Surrogate-model predictions

According to estimated r2SCAN+rVV10, hexagonal Ru (0001) on top of rhombohedral NaErS2 (0001) (remark: this method failed a lab check: work of separation) has a work of interfacial separation of 0.52 J/m².

According to estimated r2SCAN+rVV10, rutile-type RuO2 (100) on top of monoclinic NbAs2 (20-1) has a work of interfacial separation of 1.55 J/m².